A fitted model's guesses

[an ML model of the study of adsorption in HSE06 (starting from r2SCAN's structures)] V5MnSi3 in Pnma, (011) facet: hybrid-DFT (HSE06) adsorption energy for *H = -1.14 eV
[ML-RPBE] Re3Ru2Ge in P-3m1, (0001) facet: DFT-RPBE adsorption energy E_ads of O = 0.10 eV
[an ML model of the study of adsorption in HSE06+D4 (starting from r2SCAN's structures)] Nb2WMo in P4/mmm, (113) surface: adsorption energy ΔE_H calculated with HSE06+D4 = -1.15 eV
[an ML model of the study of adsorption in HSE06 (starting from r2SCAN's structures)] Ag10YCa in Pmmm, (101) facet: HSE06 adsorption energy of CO = -0.97 eV
[ML-RPBE] NiTh in Pnma, (101) facet: DFT-RPBE adsorption energy E_ads of N = -2.11 eV
[an ML model of the study of adsorption in HSE06 (starting from r2SCAN's structures)] InZr6Hf3Ca2N12 in R3, (01-12) facet: hybrid-DFT (HSE06) adsorption energy for *H = -0.61 eV
[ML-RPBE] Ga3Ba4Si in Pmm2, (001) facet: DFT-RPBE adsorption energy E_ads of N = -0.36 eV
[ML-RPBE] Ir6In7Ga7 in P-3m1, (10-10) surface: RPBE adsorption energy of CO = -1.47 eV